Predictions of a model fitted to DFT (not simulated directly):

## tetragonal La2CoCuN (P4/mmm)
ML-DFT (r2SCAN) results
estimated Eg: 0.00 eV

## Y3Ir2Cu2Si4 (Immm)
ML-DFT (r2SCAN) results
estimated Eg: 0.00 eV

## orthorhombic Cu3MnTe4 (Pmn21)
ML-r2SCAN+rVV10 results
estimated Eg: 0.00 eV

## LaAl34BN36 (P3m1)
ML-DFT (r2SCAN) results
estimated Eg: 4.16 eV

## orthorhombic BaAgCuS2 (Cmme)
ML-DFT (r2SCAN) results
estimated Eg: 1.34 eV

## monoclinic Y2RhB2 (C2/m)
ML-r2SCAN+rVV10 results
estimated Eg: 0.00 eV

## Pd4AgSi (C2/m)
ML-DFT (r2SCAN) results
estimated Eg: 0.00 eV

## orthorhombic In3AsP2 (Cmc21)
ML-DFT (r2SCAN) results
estimated Eg: 0.80 eV